{"compound": "GaAsSb (Sb fraction 0.4375)/InGaAs (In fraction 0.375) interface, (110) orientation, at the in-plane lattice constant of ZnSe", "method": "ML-HSE06+SOC", "remark": "this method failed a lab check", "band offset VBM(GaAs0.5625Sb0.4375) − VBM(In0.375Ga0.625As) [eV]": 0.40}
{"compound": "Zn0.25Mg0.75S0.625Te0.375/InAs interface, (001) orientation, at the in-plane lattice constant of MgS0.125Se0.875", "method": "ML-HSE06+SOC", "remark": "this method failed a lab check", "band offset VBM(Zn0.25Mg0.75S0.625Te0.375) − VBM(InAs) [eV]": -0.96}
{"compound": "Ge/Al0.1875Ga0.8125P on GaAs(110)", "method": "ML-HSE06+SOC", "remark": "this method failed a lab check", "band offset VBM(Ge) − VBM(Al0.1875Ga0.8125P) [eV]": 1.04}
{"compound": "InAlSb (In fraction 0.625)/In0.4375Al0.5625As0.5P0.5 interface, (001) orientation, at the in-plane lattice constant of InP", "method": "ML-HSE06+SOC", "remark": "this method failed a lab check", "band offset VBM(In0.625Al0.375Sb) − VBM(In0.4375Al0.5625As0.5P0.5) [eV]": 1.30}
{"compound": "InAs/AlGaSb (Al fraction 0.5625) interface, (001) orientation, at the in-plane lattice constant of InP", "method": "ML-HSE06+SOC", "remark": "this method failed a lab check", "band offset VBM(InAs) − VBM(Al0.5625Ga0.4375Sb) [eV]": -0.50}
{"compound": "In0.125Al0.875As0.0625P0.125Sb0.8125/InAs interface, (001) orientation, at the in-plane lattice constant of GaSb", "method": "ML-HSE06+SOC", "remark": "this method failed a lab check", "band offset VBM(In0.125Al0.875As0.0625P0.125Sb0.8125) − VBM(InAs) [eV]": 0.16}
{"compound": "GaSb/AlGaSb (Al fraction 0.25) interface, (001) orientation, at the in-plane lattice constant of Al0.1875Ga0.8125Sb", "method": "ML-HSE06+SOC", "remark": "this method failed a lab check", "band offset VBM(GaSb) − VBM(Al0.25Ga0.75Sb) [eV]": 0.12}
{"compound": "Si/SiGe (Ge fraction 0.25) interface, (001) orientation, at the in-plane lattice constant of Si0.25Ge0.75", "method": "ML-HSE06+SOC", "remark": "this method failed a lab check", "band offset VBM(Si) − VBM(Si0.75Ge0.25) [eV]": -0.12}